Predictions of a model fitted to DFT for possibly hypothetical materials:

| crystal | space group | case | functional | median mean free path of heat-carrying phonons [nm] |
|---|---|---|---|---|
| Mg3OS2 | Immm | T = 300 K | ML-r2SCAN | 17.8 |
| Cl4OW | I4 | T = 300 K | ML-r2SCAN+rVV10 | 9.4 |
| AlNbO6V | P42nm | T = 300 K | ML-r2SCAN+U | 18.8 |
| Ag2BaSb2Sr | Amm2 | T = 300 K | ML-r2SCAN+rVV10 | 15.7 |
| AsCuO5Y | Pnma | T = 300 K | ML-r2SCAN+U | 35.2 |
| Sn2Zn | Pna21 | T = 300 K | ML-r2SCAN | 101 |
| Sb4Se11Ti2 | P-1 | T = 300 K | ML-r2SCAN | 16.0 |
| AlCl6GaV | P312 | T = 300 K | ML-r2SCAN+U | 4.0 |
| MgLa2HfO6 | R3 | at 300 K | ML-r2SCAN | 30.7 |
| CaF5Ga | C2221 | T = 300 K | ML-r2SCAN | 9.6 |
| CdSe3Zn2 | P-1 | T = 300 K | ML-r2SCAN+rVV10 | 116 |
| Ba2PbO4 | P-42m | at 300 K | ML-r2SCAN | 9.4 |
| PZn | Pbca | T = 300 K | ML-r2SCAN | 107 |
| Ca2F8InRb | I4/mmm | T = 300 K | ML-r2SCAN | 9.9 |
| MnB4O7 | Pmn21 | at 300 K | ML-r2SCAN+U | 87 |
| AsMg3O2Se2Te | P-1 | T = 300 K | ML-r2SCAN | 16.4 |
| Sc2Te3 | R3m | T = 300 K | ML-r2SCAN+rVV10 | 49 |
| BaMg2O2SrTe2 | P21 | T = 300 K | ML-r2SCAN | 22.3 |
| P2Zn | Pna21 | T = 300 K | ML-r2SCAN | 419 |
| BaH2O3Pb | C2/m | T = 300 K | ML-r2SCAN | 12.9 |
| O6RhRuSr | P312 | T = 300 K | ML-r2SCAN | 18.1 |
| AgO2Y | Fd-3m | T = 300 K | ML-r2SCAN | 42 |
| Ba2MoO4 | C2/c | at 300 K | ML-r2SCAN+rVV10 | 20.5 |
| BaO6PtW | Cmc21 | T = 300 K | ML-r2SCAN | 19.4 |
| CaLa2Se4 | P2/m | T = 300 K | ML-r2SCAN+rVV10 | 23.5 |
| Cd2MgSe4 | C2/m | T = 300 K | ML-r2SCAN+rVV10 | 16.6 |
| AsKO3 | R3c | T = 300 K | ML-r2SCAN | 4.5 |
| BaGe2In2O8 | P21/c | T = 300 K | ML-r2SCAN | 30.4 |
| Li7IrO6 | R3 | at 300 K | ML-r2SCAN | 28.4 |
| Cs5FGe4La4O16 | I-4 | T = 300 K | ML-r2SCAN | 25.7 |
| MoO6Zn3 | R3 | T = 300 K | ML-r2SCAN | 10.8 |